Surrogate-model predictions

Ti6Ge5(010) on a VRh3(110) substrate
functional: surrogate r²SCAN+rVV10
work of separation: 4.91 J/m²

MoC(10-10) on a NbB(010) substrate
functional: surrogate r²SCAN+rVV10
work of separation: 5.49 J/m²

Zr3Ge(100) on a K(110) substrate
functional: surrogate r²SCAN+rVV10
work of separation: 0.9 J/m²

TbTe(100) on a Zr3GeO8(001) substrate
functional: surrogate r²SCAN+rVV10
remark: this method failed a lab check: work of separation
work of separation: 1.33 J/m²

Ni2B(101) on a Be(10-10) substrate
functional: surrogate r²SCAN+rVV10
work of separation: 4.28 J/m²

P-421c Pd4S(001) on Pm-3m TmAu(100)
functional: surrogate r²SCAN+rVV10
work of separation: 4.36 J/m²

AlInAs2(100) [zincblende (110)] on a cubic CuI(110) substrate
functional: surrogate r²SCAN+rVV10
work of separation: 1.01 J/m²

YbIn(111) on a NbIr3(111) substrate
functional: surrogate r²SCAN+rVV10
work of separation: 3.44 J/m²

Pd2B(101) on a MoB2(01-12) substrate
functional: surrogate r²SCAN+rVV10
work of separation: 3.4 J/m²

Cu3TaS4(100) on a LiBr(100) substrate
functional: surrogate r²SCAN+rVV10
work of separation: 0.65 J/m²

Pnma Co2Si(101) on R-3m Ge4As2Te7(0001)
functional: surrogate r²SCAN+rVV10
remark: this method failed a lab check: work of separation
work of separation: 1.83 J/m²

Ti2O(01-11) on a Sn(100) substrate
functional: surrogate r²SCAN+rVV10
work of separation: 2.12 J/m²